Rough figures, taken from calculations and perturbed at random

Formula	Symmetry	Case	Theory	Result
β-Si3N4	-	Al_Si-V_N complex	approximate HSE06	complex binding energy with E_F at the valence band's top 1.55 eV
quartz-type GeO2	-	nearest-neighbor pair of Si substituting for Ge and P in place of one Ge atom	approximate HSE06	complex binding energy for total charge +1 0.2 eV
InGaZnO4	P2/m	nearest-neighbor pair of a Mg atom occupying a Zn site and substitutional Li on the Zn sublattice, an ordered alloy	approximate HSE06	binding energy of the complex formed via Li_Zn(-1) + Mg_Zn(0) → Li_Zn–Mg_Zn(-1) -0.05 eV
wurtzite GaN	-	S-on-N substitution with Cd at a site normally held by Ga as its nearest neighbour	approximate HSE06	binding energy of the complex formed via Cd_Ga(0) + S_N(+1) → Cd_Ga–S_N(+1) 0.21 eV